Estimates for ideal, clean interfaces

[surrogate r2SCAN+rVV10] Pm-3m LaPd3(110) on P-4m2 AlInAs2(001) [zincblende (100)] (remark: this method failed a lab check: work of separation): separation work = 2.08 J/m^2
[surrogate r2SCAN+rVV10] PdAs2(100) (Pa-3) on CuInSe2(110) (I-42d) (remark: this method failed a lab check: work of separation): separation work = 0.87 J/m^2